{"compound": "Sr3CaTiSnRh3", "space_group": "Pmma", "method": "ML-DFT (PBEsol)", "Young's modulus [GPa]": 54}
{"compound": "Pb₁₀Te₆O₂₇", "space_group": "P6̄2m", "method": "ML-r2SCAN meta-GGA", "Young's modulus [GPa]": 83}
{"compound": "Y₂CoNi₉", "space_group": "Cmmm", "method": "ML-r2SCAN meta-GGA", "Young's modulus [GPa]": 199}
{"compound": "KAsTi₂O₆", "space_group": "Cmcm", "method": "ML-r²SCAN+rVV10", "Young's modulus [GPa]": 89}
{"compound": "Y₂FeRuH₇", "space_group": "Imma", "method": "ML-r²SCAN+U", "Young's modulus [GPa]": 179}
{"compound": "SrCa2SnTe4", "space_group": "Cm", "method": "ML-r2SCAN meta-GGA", "Young's modulus [GPa]": 52}
{"compound": "Y₃Co₃In₈", "space_group": "Immm", "method": "ML-r2SCAN meta-GGA", "Young's modulus [GPa]": 98}
{"compound": "Mg₁₆Rh₁₃", "space_group": "I4̄3m", "method": "ML-r2SCAN meta-GGA", "Young's modulus [GPa]": 120}
{"compound": "ordered CsCd₀.₁₂₅Hg₀.₈₇₅As", "space_group": "C2/m", "method": "ML-r2SCAN meta-GGA", "Young's modulus [GPa]": 22}
{"compound": "V12Rh3Al", "space_group": "Pmmm", "method": "ML-r2SCAN meta-GGA", "Young's modulus [GPa]": 263}
{"compound": "CuCd₂₄Fe₇O₃₂", "space_group": "Cm", "method": "ML-r2SCAN meta-GGA", "Young's modulus [GPa]": 64}
{"compound": "ZrNb2Mo", "space_group": "Immm", "method": "ML-r²SCAN+rVV10", "Young's modulus [GPa]": 134}
{"compound": "Sr2SiF7", "space_group": "I-43m", "method": "ML-r²SCAN+U", "Young's modulus [GPa]": 42}
{"compound": "AgIn₃O₅", "space_group": "P2₁/m", "method": "ML-r²SCAN+U+rVV10", "Young's modulus [GPa]": 101}
{"compound": "phosphorus(V) fluoride (PF₅)", "space_group": "I4/m", "method": "ML-r²SCAN+rVV10", "Young's modulus [GPa]": 32}
{"compound": "Nb₃Co", "space_group": "Pmma", "method": "ML-r2SCAN meta-GGA", "Young's modulus [GPa]": 177}